Values estimated by a neural network for materials that may not exist (not simulated directly)

Within ML-r2SCAN meta-GGA, TiTe2Pd (P4/mmm) is found to have a shear modulus G of 23.1 GPa.
Within ML-r2SCAN meta-GGA, ScCoB$_4$ (Pbam) is found to have a shear modulus G of 184 GPa.
Within ML-r2SCAN meta-GGA, Pt3MnSi5 (Imm2) is found to have a shear modulus G of 46.3 GPa.
MgPdAl$_3$ (I4mm) was studied in ML-r2SCAN meta-GGA, where its shear modulus G equals 31.0 GPa.